These calculated values have been blurred a little, so none is exact

formula, space group, case, theory, remark, result
α-Al2O3, R-3c, H interstitial directly beside a single C atom replacing Al, approximate HSE06, C_Al–H_i(-2) has rearranged away from the named sites, E(0/-2) − E_VBM 4.94 eV
monoclinic HfO2, -, nearest-neighbor pair of W at a Hf site and C at an O site, approximate HSE06, C_O–W_Hf can rearrange into a lower defect, ε(+2/0) measured down from the conduction band edge 3.72 eV
4H-SiC, P63mc, O on C's site, approximate HSE06, -, +2/+1 level relative to the VBM 2.15 eV
"Hf0.5Zr0.5O2 in hafnia's polar orthorhombic form, with Hf and Zr in alternate (001) planes", -, nearest-neighbor pair of an oxygen atom at an interstitial site and tungsten replacing a hafnium atom, approximate HSE06, W_Hf–O_i(-5) may not be converged; some electrons of W_Hf–O_i(-5) may be the host's own, transition level above valence band (-2/-5) 5.03 eV
wurtzite GaN, -, single Sc atom replacing Ga directly beside one Cd atom in place of a host Ga atom, approximate HSE06, -, binding energy associated with Cd_Ga(0) + Sc_Ga(0) → Cd_Ga–Sc_Ga(0) 0.45 eV